Task: estimate the ML-r2SCAN+rVV10 result for MnCr2Te4 in Fd-3m.
Answer: ω_p 1.00 eV

Q: What does ML-r2SCAN, quasi-harmonic to first order give for Hf2PbN in P63/mmc?
A: The average linear CTE at room temperature (r2SCAN) is 9.3 ppm/°C.

Task: estimate the ML-r2SCAN+U result for Fr3Gd(PO4)2 in P-3m1.
Answer: electron band mass 2.52 m₀

Q: What does ML-r2SCAN+rVV10 give for C6H21BN3P in Cc (remark: without LO-TO splitting)?
A: The top zone-centre optical mode is 3436 cm^-1.

Q: What does ML-r2SCAN and r2SCAN+rVV10 give for K3Y3US8 in R-3m?
A: The static dielectric constant ε_0 is 10.6.

Task: estimate the ML-r2SCAN result for Mn on amorphous HfO2 (remark: a learned potential made the glass; this method failed a lab check).
Answer: effective work function 4.05 eV

Task: estimate the ML-r2SCAN+rVV10 result for melt-quenched amorphous In20.5Al15.6Zn4.9O59 (remark: a learned potential made the glass).
Answer: E-modulus 116 GPa

Task: estimate the ML-r2SCAN+rVV10 with HSE06 band edges result for TiAl(101) on CaMoO4(001) (scheelite structure).
Answer: n-type SBH 0.48 eV

Q: What does ML-r2SCAN give for Zn2SnGeN4 in I-4 (at 300 K)?
A: The lattice thermal conductivity without isotope scattering is 52 W/m·K.

Task: estimate the ML-HSE06+SOC result for Cd0.75Mg0.25Te/CdSe on Cd0.4375Mg0.5625Te(001) (remark: this method failed a lab check).
Answer: valence band offset ΔE_v (positive if lower in CdSe) 0.32 eV

Task: estimate the ML-r2SCAN result for Mn2Pt9As in P4/mmm.
Answer: bulk elastic modulus 224 GPa

Task: estimate the ML-r2SCAN result for ScIn3S6 in R3 (at 300 K).
Answer: lattice thermal conductivity without isotope scattering 2.88 W/m·K